Values estimated by a neural network for known or invented materials.

Rh₃Cr₂Sc₅O₁₅ in C2/c, (111) surface plane by ML-DFT (r2SCAN) → ionization energy 4.83 eV
Si₀.₅₇Al₀.₂₇Ta₀.₁₆O₁.₄₁N₀.₃₅ glass by ML-DFT (r2SCAN) (remark: a learned potential made the glass) → formation energy -2.52 eV/atom
C₉H₂₀Br₄N₄O₂Ga in P2₁ by ML-r2SCAN+rVV10 → hole mass 11.2 m_e
LaBCuTiO6 in P21 by ML-hybrid DFT (HSE06) (remark: without LO-TO splitting) → highest zone-center phonon 1229 cm⁻¹
Sn₃Ba₂O₈ in C2/m, La_Ba by ML-hybrid DFT (HSE06) (remark: further charges may be stable) → transition level above valence band (+1/0) 3.88 eV
Ir5HgSn6 in P-3m1 by ML-DFT (r2SCAN) → bulk modulus 132 GPa
AlAsSb (81.25% Sb)/Hg₀.₂₅Cd₀.₇₅Te₀.₃₁₂₅Se₀.₆₈₇₅ on a (001) GaSb substrate by ML-HSE06 + SOC (remark: this method failed a lab check) → electron barrier from the first layer into the second -1.21 eV
Cs8Sn4H3I20Cl in Pc by ML-r2SCAN+rVV10 → formation energy -1.05 eV per atom